Compound  Symmetry  System  Functional  Ionization energy [eV]
K1 Lu3 Rb2 Se9 Sr3(010)  P1, triclinic  from the bulk band edges  ML-HSE06  4.7
NaCl-type CuO(100)  -  from the bulk band edges  ML-r²SCAN+U  5.1
VOF3  P21/c  (100) surface, from the bulk band edges  ML-r²SCAN+rVV10  10.3
Ba4 Cu1 Ni1 O12 Ti2(101)  C2/m, monoclinic  from the bulk band edges  ML-HSE06  5.9
MgZrSi2O7  C2  (130) surface, from the bulk band edges  ML-r²SCAN  8.4
Bi1 F1 Pb1 Se2(011)  P-1, triclinic  from the bulk band edges  ML-r²SCAN+rVV10  5.4
ZnNi2N4O2  C2/m  (001) surface, from the bulk band edges  ML-HSE06  5.9
zinc palladium fluoride (ZnPdF<sub>6</sub>)  R-3, rhombohedral  (10-11) facet, from the bulk band edges  ML-r²SCAN  10.0